{"formula": "Ta₂Se₃ homobilayer", "xc": "ML-r²SCAN+rVV10", "remark": "this method failed a lab check", "reversible work of separation per unit interface area [J/m^2]": 0.356}
{"formula": "SnBi₂Te₄ homobilayer", "xc": "ML-r²SCAN+rVV10", "remark": "this method failed a lab check", "reversible work of separation per unit interface area [J/m^2]": 0.310}
{"formula": "LaSe₃ homobilayer", "xc": "ML-r²SCAN+rVV10", "remark": "this method failed a lab check", "reversible work of separation per unit interface area [J/m^2]": 0.343}
{"formula": "Na₂Pb(OH)₆ homobilayer", "xc": "ML-r²SCAN+rVV10", "remark": "this method failed a lab check", "reversible work of separation per unit interface area [J/m^2]": 0.467}